Calculated results with some random noise added

monoclinic zirconia in P2₁/c, Nb_{Zr}-V_{O} pair; approximate HSE; (−1/−2) defect level above the top of the valence band 5.39 eV
m-hafnium oxide, Ca_{Hf}-Fᵢ pair; approximate HSE (remark: Ca_Hf–F_i(-1) can rearrange into a lower defect; the host may rearrange around Ca_Hf–F_i(-1); Ca_Hf–F_i can rearrange into a lower defect); (−1/−3) defect level above the top of the valence band 2.63 eV